Estimated by a model fitted to DFT

compound  symmetry  case  method  remark  result
rutile SnO₂  P4₂/mnm  B–B defect pair (B(Sn)–B(Sn))  ML-estimated HSE06  shallow levels aren't counted  (0/1−) level relative to the valence band maximum 1.58 eV
ZnO  -  Mo–Na defect pair (Mo(Zn)–Naᵢ)  ML-predicted HSE06  shallow levels aren't counted  (2+/1+) level relative to the valence band maximum 2.2 eV
HfZrO4  Pc  As on Hf's site next to interstitial Cr, an ordered alloy  estimated HSE06  shallow levels aren't counted  (5+/4+) level relative to the valence band maximum 1.26 eV
4H-SiC  -  Bi–Bi defect pair (Bi(Si)–Bi(Si))  estimated HSE06  shallow levels aren't counted  (0/2−) level relative to the valence band maximum 2.74 eV